Compound	Method	Remark	Valence band step from the second layer to the first layer [eV]
Ga<sub>0.6875</sub>In<sub>0.3125</sub>As–In<sub>0.6875</sub>Ga<sub>0.3125</sub>As<sub>0.875</sub>P<sub>0.125</sub> heterointerface, coherently strained to (001)-oriented InP	ML-HSE06 with spin–orbit coupling	this method failed a lab check	0.08